Surrogate-model predictions

Compound  Symmetry  Case  Theory  Remark  Result
monoclinic zirconia  -  copper–boron complex (Cu_Zr–B_Zr)  ML-predicted DFT-HSE06  shallow levels aren't counted  (-1/0) charge transition level above the VBM 1.12 eV
4H-SiC  P63mc  Au on C's site next to S on Si's site  ML-predicted DFT-HSE06  -  association energy for Au_C^{-1} + S_Si^{+2} -> (Au_C-S_Si)^{+1} (> 0 is attractive) 2.65 eV
monoclinic gallium oxide  -  potassium–cadmium complex (K_i–Cd_Ga)  surrogate DFT-HSE06  -  association energy for Cd_Ga^{0} + K_i^{+1} -> (Cd_Ga-K_i)^{+1} (> 0 is attractive) 0.27 eV
monoclinic HfO2  P21/c  Se on O's site next to Ti on Hf's site  estimated DFT-HSE06  shallow levels aren't counted  (-1/0) charge transition level above the VBM 3.83 eV
ordered crystalline IGZO  P2/m  interstitial vanadium diffusion, q = +5  ML-estimated DFT-r2SCAN  -  migration barrier 1.68 eV
α-alumina  R-3c  iron–arsenic complex (Fe_i–As_O)  estimated DFT-HSE06  -  association energy for As_O^{0} + Fe_i^{+2} -> (As_O-Fe_i)^{+2} (> 0 is attractive) 1.38 eV
diamond (carbon)  -  sulfur–chlorine complex (S_C–Cl_C)  estimated DFT-HSE06  shallow levels aren't counted  (+1/+2) charge transition level above the VBM 1.52 eV
α-quartz silica  -  tellurium–bromine complex (Te_O–Br_O)  ML-estimated DFT-HSE06  -  association energy for Br_O^{-1} + Te_O^{0} -> (Br_O-Te_O)^{-1} (> 0 is attractive) 0.92 eV
zircon-type hafnium silicate  I4_1/amd  N_i migration, q = +1  ML-estimated DFT-r2SCAN  -  migration barrier 1.96 eV
indium phosphide  -  arsenic–silver complex (As_In–Ag_In)  ML-DFT-HSE06  -  association energy for Ag_In^{-1} + As_In^{+2} -> (Ag_In-As_In)^{+1} (> 0 is attractive) 0.8 eV
silicon  -  interstitial vanadium atom complexed with an interstitial carbon atom  ML-predicted DFT-HSE06  -  association energy for p-type limit, EF = Ev (> 0 is attractive) 1.32 eV
2H-MoS2  P63/mmc  N on S's site next to Sn on Mo's site  ML-predicted DFT-HSE06  -  association energy for n-type limit, EF = Ec (> 0 is attractive) -0.75 eV
gallium arsenide  -  O_i migration, q = 0  surrogate DFT-HSE06  -  migration barrier 2.09 eV
wurtzite AlN  P63mc  C on N's site next to Lu on Al's site  ML-predicted DFT-HSE06  -  association energy for n-type limit, EF = Ec (> 0 is attractive) -0.12 eV
zircon (ZrSiO4)  -  antimony–hafnium complex (Sb_Zr–Hf_Si)  ML-estimated DFT-HSE06  -  association energy for Hf_Si^{0} + Sb_Zr^{+1} -> (Hf_Si-Sb_Zr)^{+1} (> 0 is attractive) 0.21 eV
zinc-blende CdTe  F-43m  interstitial K next to interstitial Te  ML-predicted DFT-HSE06  -  association energy for K_i^{+1} + Te_i^{0} -> (K_i-Te_i)^{+1} (> 0 is attractive) 0.21 eV
hexagonal boron nitride  -  nickel–cadmium complex (Ni_i–Cd_B)  ML-DFT-HSE06  -  association energy for Cd_B^{-1} + Ni_i^{+1} -> (Cd_B-Ni_i)^{0} (> 0 is attractive) 2.16 eV
zinc telluride  -  hydrogen–silicon complex (H_i–Si_Te)  ML-DFT-HSE06  shallow levels aren't counted  (-1/+1) charge transition level above the VBM 0.34 eV
α-calcium fluoride  -  yttrium–aluminum complex (Y_Ca–Al_Ca)  estimated DFT-HSE06  shallow levels aren't counted  (0/+2) charge transition level above the VBM 8.04 eV
2H-tungsten disulfide  -  beryllium–arsenic complex (Be_W–As_S)  ML-predicted DFT-HSE06  shallow levels aren't counted  (-2/-1) charge transition level above the VBM 1.03 eV
diamond-cubic Ge  Fd-3m  Cl on Ge's site next to interstitial F  ML-predicted DFT-HSE06  -  association energy for EF = Ev + Eg/2 (> 0 is attractive) 1.45 eV
ordered ferroelectric HZO  Pc  Ar_i migration, q = 0  surrogate DFT-r2SCAN  -  migration barrier 1.5 eV
cubic yttrium sesquioxide  -  complex of Mn incorporated on the Y sublattice and Si incorporated on the Y sublattice  ML-DFT-HSE06  -  association energy for neutral pair from neutral constituents (> 0 is attractive) 3.12 eV
sinoite (disilicon dinitride oxide)  -  niobium–nitrogen complex (Nb_Si–N_Si)  ML-predicted DFT-HSE06  shallow levels aren't counted  (-1/0) charge transition level above the VBM 3.86 eV
cuprite cuprous oxide  -  vacancy–rhenium complex (V_O–Re_Cu)  ML-predicted DFT-HSE06  shallow levels aren't counted  (0/+1) charge transition level above the VBM 1.55 eV
MgO  Fm-3m  Zn on Mg's site next to interstitial Cu  ML-DFT-HSE06  shallow levels aren't counted  (0/+1) charge transition level below the CBM 0.99 eV
C54 titanium disilicide  Fddd  titanium-vacancy-assisted migration of titanium-site phosphorus  surrogate DFT-r2SCAN  -  migration barrier 3.88 eV
zinc-blende ZnS  F-43m  indium–hafnium complex (In_Zn–Hf_Zn)  estimated DFT-HSE06  -  association energy for p-type limit, EF = Ev (> 0 is attractive) -0.72 eV